Properties predicted by machine learning for known or invented materials (not first-principles results):

When AgInGa$_{14}$O$_{24}$ (P1, triclinic) is calculated with ML-DFT-r2SCAN, the electron DOS effective mass is 7.9 m_e.
We ran ML-DFT-r2SCAN on Zn2La2Ge4O13 (C2/c) and found that its electron DOS effective mass is 0.42 m_e.
We ran ML-r²SCAN+rVV10 on O$_{24}$H$_{40}$CoN$_{2}$Al$_{2}$ (P$\bar{1}$, triclinic) and found that its electron DOS effective mass is 11.1 m_e.
We ran ML-DFT-r2SCAN on RbBe$_{2}$AsH$_{2}$ (Cmcm, orthorhombic) and found that its electron DOS effective mass is 0.73 m_e.
We ran ML-DFT-r2SCAN on La2Ho6TeSe3O8 (P-3m1) and found that its electron DOS effective mass is 1.14 m_e.
We ran ML-DFT-r2SCAN on BaBiCuTe$_{3}$ (P2$_{1}$/m, monoclinic) and found that its electron DOS effective mass is 0.60 m_e.
When Na2CuP2O7 (C2/c) is calculated with ML-DFT-r2SCAN, the electron DOS effective mass is 20.8 m_e.
When Al$_{2}$Se$_{2}$S (R$\bar{3}$m, rhombohedral) is calculated with ML-r²SCAN+rVV10, the electron DOS effective mass is 0.99 m_e.